Machine-learning estimates for real and hypothetical materials:

a-(Bi2O3)0.575(ZnO)0.425 was studied in ML-r2SCAN+rVV10 (remark: a learned potential made the glass), where its formation energy equals -1.31 eV/atom.
Within ML-DFT (r2SCAN), a-(TiO2)0.621(La2O3)0.241(Ta2O5)0.138 (remark: a learned potential made the glass) is found to have a static dielectric constant of 24.6.
Within ML-r2SCAN+rVV10 with HSE06 band edges, vanadium aluminum carbide (0001) deposited on silver aluminate (10-10) (remark: this method failed a lab check) is found to have an electron barrier of 0.93 eV.
Within ML-DFT (r2SCAN), a (0 0 1)-oriented tetragonal LiSi2SnC2 surface (P-4n2) is found to have an adsorption energy of O by r2SCAN of -0.44 eV.
Within ML-G0W0 with spin-orbit coupling, monoclinic SiWO5 (C2/c) is found to have an estimated band gap of 4.10 eV.
Within ML-DFT (r2SCAN), hexagonal Ba3(BO3)P (P63/mmc) is found to have a hole mass of 0.81 m_e.
V(110) on Na2O(110) (antifluorite structure) was studied in ML-r2SCAN+rVV10 with HSE06 band edges, where its electron barrier equals -0.08 eV.
Within an ML model of the study of adsorption in HSE06 (starting from r2SCAN+rVV10's structures), a (0 0 1)-oriented monoclinic LiGe2As3 surface (Cc) is found to have an adsorption energy of S by HSE06 of -0.44 eV.
Within ML-r2SCAN with hybrid band edges, the silicon/amorphous In0.6Si0.4O1.46N0.16 interface (remark: a learned potential made the glass; this method failed a lab check) is found to have an electron barrier of -0.43 eV.
monolayer SnO on As(01-12) was studied in ML-r2SCAN+rVV10, where its unrelaxed work of separation equals 0.28 J/m².
Within ML-r2SCAN with HSE06 band edges, C on O's site in LiNH2SO3 (Pca21) (remark: further charges may be stable) is found to have a transition level above valence band (0/-1) of 4.25 eV.
triclinic ScTi4Al8Ga3Ge3 (P1) was studied in ML-DFT (r2SCAN), where its plasma frequency equals 3.58 eV.